Values estimated by a neural network for real and hypothetical materials (not simulated directly)

crystal	space group	functional	electron polaron stabilization energy [meV]
K₂S₄SbScZn	P1̄	ML-DFT (r2SCAN)	75
ZnCl₂·3H₂O	P1̄	ML-DFT (r2SCAN)	135
Ge₃Ho₃O₁₄SmTi	Fd3̄m	ML-DFT (r2SCAN)	295
I₄NbOTl	C2	ML-r²SCAN+rVV10 and r²SCAN	45
FO₃ScTe	P2₁/m	ML-DFT (r2SCAN)	249
HfSe₆TeZn	P312	ML-DFT (r2SCAN)	12
ZnScAlS4	Imma	ML-DFT (r2SCAN)	42
Dy₂Mo₃O₁₂	C2/c	ML-DFT (r2SCAN)	289
K2LiInP2	Ibam	ML-r²SCAN+rVV10 and r²SCAN	32
As₃Hg₂NSi₂	C2	ML-DFT (r2SCAN)	4
RBBF (RbBe₂(BO₃)F₂)	R32	ML-DFT (r2SCAN)	193
BaO₆WZr	P3̄1c	ML-DFT (r2SCAN)	323